Estimated by a model fitted to DFT

With ML-r2SCAN+rVV10, we obtain for TlInSe2(211) [I4/mcm] on top of GeO2(110) [P42/mnm] an ideal work of separation of 0.6 J/m^2.
With ML-r2SCAN+rVV10, we obtain for Pbcn V2C(010) on P-3m1 Ni2In3(10-10) an ideal work of separation of 3.6 J/m^2.
Calculations on Rh(100) [Fm-3m] on top of TiB2(10-12) [P6/mmm] with ML-r2SCAN+rVV10 yield an ideal work of separation of 5.6 J/m^2.
Calculations on Nb2C(201) [Pnma] on top of MgSiN2(100) [Pna21] with ML-r2SCAN+rVV10 (remark: this method failed a lab check: work of separation) yield an ideal work of separation of 2.6 J/m^2.
With ML-r2SCAN+rVV10, we obtain for Sb(0001) [R-3m] on top of CdSe(11-20) [P63mc] (remark: this method failed a lab check: work of separation) an ideal work of separation of 0.3 J/m^2.
Calculations on Zr(0001) [P63/mmc] on top of CaMg2As2(0001) [P-3m1] with ML-r2SCAN+rVV10 (remark: this method failed a lab check: work of separation) yield an ideal work of separation of 1.5 J/m^2.
With ML-r2SCAN+rVV10, we obtain for Fm-3m CaO(100) on Pa-3 FeS2(100) an ideal work of separation of 0.6 J/m^2.
Calculations on CuPd(110) on fluorite-structured SrF2(111) with ML-r2SCAN+rVV10 (remark: this method failed a lab check: a work of adhesion's change between two substrates) yield an ideal work of separation of 0.6 J/m^2.
Calculations on TiN(001) on HfSi2(111) (C49 structure) with ML-r2SCAN+rVV10 (remark: this method has passed no lab check, and failed one on pairs that react) yield an ideal work of separation of 1.6 J/m^2.
With ML-r2SCAN+rVV10, we obtain for ZrSiS(001) [P4/nmm] on top of TbAs(100) [Fm-3m] an ideal work of separation of 0.6 J/m^2.
Calculations on FeP2(010) [Pnnm] on top of HfO2(110) [Pca21] with ML-r2SCAN+rVV10 yield an ideal work of separation of 1.4 J/m^2.
Calculations on Ni3C(01-12) [R-3c] on top of CaIn2P2(0001) [P63/mmc] with ML-r2SCAN+rVV10 (remark: this method failed a lab check: work of separation) yield an ideal work of separation of 3.1 J/m^2.
Calculations on TaC(100) [Fm-3m] on top of Dy2O2Te(103) [I4/mmm] with ML-r2SCAN+rVV10 (remark: this method failed a lab check: work of separation) yield an ideal work of separation of 1.2 J/m^2.
With ML-r2SCAN+rVV10, we obtain for CaAg(001) [Cmcm] on top of AgAlS2(101) [I-42d] (remark: this method failed a lab check: work of separation) an ideal work of separation of 1.6 J/m^2.
Calculations on LaAlO3(10-14) [R-3c] on top of ScPdSb(110) [F-43m] with ML-r2SCAN+rVV10 yield an ideal work of separation of 1.4 J/m^2.
Calculations on Pt(111) [Fm-3m] on top of SrSn(010) [Cmcm] with ML-r2SCAN+rVV10 yield an ideal work of separation of 2.4 J/m^2.
With ML-r2SCAN+rVV10, we obtain for LaSb(100) [Fm-3m] on top of FeCo(110) [Pm-3m] an ideal work of separation of 2.2 J/m^2.
Calculations on Al(110) [Fm-3m] on top of V3B2(100) [P4/mbm] with ML-r2SCAN+rVV10 yield an ideal work of separation of 4.1 J/m^2.
With ML-r2SCAN+rVV10, we obtain for Ru2B3(10-10) [P63/mmc] on top of PtIn2(110) [Fm-3m] an ideal work of separation of 2.6 J/m^2.
With ML-r2SCAN+rVV10, we obtain for La(001) on MoO2(−101) (tugarinovite structure) (remark: this method has passed no lab check, and failed one on pairs that react) an ideal work of separation of 2.9 J/m^2.
Calculations on LaZn5(10-10) [P6/mmm] on top of ZrTe(10-10) [P-6m2] with ML-r2SCAN+rVV10 yield an ideal work of separation of 1.4 J/m^2.
With ML-r2SCAN+rVV10, we obtain for Mo(100) [Im-3m] on top of La2O3(01-11) [P-3m1] (remark: this method failed a lab check: work of separation) an ideal work of separation of 1.7 J/m^2.
With ML-r2SCAN+rVV10, we obtain for Pa-3 PdAs2(110) on Fm-3m VH2(110) an ideal work of separation of 2 J/m^2.
With ML-r2SCAN+rVV10, we obtain for Sc(0001) on TiO2(110) (brookite structure) (remark: this method failed a lab check: a work of adhesion's change between two substrates) an ideal work of separation of 3.6 J/m^2.